Within an ML model of a learned potential, amorphous MnGeSe (atomic ratio Mn:Ge:Se = 9:9:82) is found to have a ρ of 4.1 g/cm³.

Within an ML model of a learned potential, amorphous GeAsSbTeSe (atomic ratio Ge:As:Sb:Te:Se = 9:30:18:35:8) is found to have a ρ of 5.4 g/cm³.

Within an ML model of a learned potential, amorphous Ge19As31Te29Se21 is found to have a ρ of 4.8 g/cm³.

Within an ML model of a learned potential, amorphous GeSbS (atomic ratio Ge:Sb:S = 14:29:57) is found to have a ρ of 3.7 g/cm³.

Within an ML model of a learned potential, amorphous GaGeSiAs (atomic ratio Ga:Ge:Si:As = 17:20:53:10) is found to have a ρ of 4.2 g/cm³.

amorphous GeSiSeS (atomic ratio Ge:Si:Se:S = 16:28:12:44) was studied in an ML model of a learned potential, where its ρ equals 2.4 g/cm³.

amorphous Si–Ti–Al–O–N (30.4 at.% Si, 2.4 at.% Ti, 2.1 at.% Al, 57.2 at.% O and 7.8 at.% N) was studied in an ML model of a learned potential, where its ρ equals 2.4 g/cm³.

Within an ML model of a learned potential, amorphous Si–La–O–N (33.2 at.% Si, 2.1 at.% La, 55 at.% O and 9.7 at.% N) is found to have a ρ of 2.6 g/cm³.

Within an ML model of a learned potential, amorphous Sc52Y43Si5 oxide is found to have a ρ of 4.3 g/cm³.

Within an ML model of a learned potential, amorphous TeSe (atomic ratio Te:Se = 7:93) is found to have a ρ of 4.2 g/cm³.

amorphous GeTeS (atomic ratio Ge:Te:S = 20:36:44) was studied in an ML model of a learned potential, where its ρ equals 3.9 g/cm³.

amorphous AsTeS (atomic ratio As:Te:S = 11:70:19) was studied in an ML model of a learned potential, where its ρ equals 5.2 g/cm³.

Within an ML model of a learned potential, amorphous Mg60Pd36La4 oxide is found to have a ρ of 3.9 g/cm³.

amorphous Si92Mg8 oxynitride with 15% N was studied in an ML model of a learned potential, where its ρ equals 2.4 g/cm³.

Within an ML model of a learned potential, amorphous Ge15Si14Te71 is found to have a ρ of 4.9 g/cm³.

Within an ML model of a learned potential, amorphous Si–Sr–O (23.7 at.% Si, 14.5 at.% Sr and 61.8 at.% O) is found to have a ρ of 3.2 g/cm³.